Estimated by a model fitted to DFT

Calculations on SrNbO3(010) grown on TaAs(001) with ML-estimated r2SCAN+rVV10 yield a work of separation of 3.31 J/m².
With ML-estimated r2SCAN+rVV10, we obtain for ThCl4(101) grown on TaBO4(110) a work of separation of 0.4 J/m².